Crystal, Symmetry, Method, R(633 nm) [%]
Zr2NBi, R3m, ML-r²SCAN, 56
Hf1 N3 Y2, "I4/mmm, tetragonal", ML-r²SCAN, 25
Os1 Ta1, "Pm-3m, cubic", ML-r²SCAN, 43
Ru1 Ta1 Y1, "Imma, orthorhombic", ML-r²SCAN, 57
Cu1 Mn1 Rh2, "Fm-3m, cubic", ML-r²SCAN, 65
Ca4Zn, I4/m, ML-r²SCAN, 75
CeRu4Sn6, P63/m, ML-r²SCAN, 48
Al4 Ga5 Zn2, "P-1, triclinic", ML-r²SCAN, 90
HfS, P63/mmc, ML-r²SCAN, 53
Ag1 Ca2 Cu1, "P2_1/m, monoclinic", ML-r²SCAN, 67
Ag1 Cd8 Mg2, "P4/mmm, tetragonal", ML-r²SCAN, 87
La2 Ni4 Sb1 Si3, "P2_1/c, monoclinic", ML-r²SCAN, 47